Neural-network predictions for known or invented materials (not simulated directly):

Formula, Space group, Case, Method, Remark, Result
"amorphous Al2O3/In3Nb interface, with 2 O/nm² at the interface", -, -, ML-r²SCAN, a learned potential made the glass, rigid work of separation 1.29 J m⁻²
β-Ga2O3/β-AlIn0.25Ga0.75O3 heterojunction (substrate: β-Al0.75In0.25GaO3(001)), -, -, an ML model of a dielectric-dependent hybrid + spin-orbit coupling, this method failed a lab check, ΔEv (β-Ga2O3 relative to β-AlIn0.25Ga0.75O3) 0.14 eV
Rb6Fe3I14, P1, -, ML-r²SCAN+U+rVV10, -, CBM effective mass 18.5 mₑ
orthorhombic Au2GeSb2Y, "P212121, orthorhombic", -, ML-GW (G0W0 from r²SCAN), -, predicted bandgap 0.54 eV
monoclinic AgAl2Ga3, "C2/m, monoclinic", -, ML-r²SCAN, -, predicted bandgap 0.00 eV
orthorhombic CaF2La2Se4Sr, "P212121, orthorhombic", -, ML-r²SCAN, -, CBM effective mass 1.10 mₑ
β-YF3-type YF3(111)–Ti(0001) interface, -, -, ML-r²SCAN+rVV10, this method failed a lab check, work of separation 1.37 J m⁻²
c-BN(001) with a MoPt2Si3 overlayer, -, -, ML-r²SCAN with HSE06 band edges, this method failed a lab check, Schottky barrier to the conduction band 3.09 eV
bilayer CrCoSi2S6, -, -, ML-r²SCAN+rVV10, this method failed a lab check, work of separation 0.284 J m⁻²
triclinic ordered Hf0.5Ti0.5O2, "P-1, triclinic", H interstitial (H_i), "an ML model of the study of a defect (r²SCAN, against HSE06's band edges)", further charges may be stable, defect formation enthalpy at mid-gap EF under the growth conditions most favourable to the defect 0.21 eV
Cs2SrU2S7, I4/mmm, "(411) surface, from the bulk band edges", ML-r²SCAN+rVV10, -, VBM depth below vacuum 4.85 eV
non-crystalline (HfO2)0.611(Ga2O3)0.285(In2O3)0.104, -, -, ML-r²SCAN+rVV10, a learned potential made the glass, density (d) 7.47 g/cm^3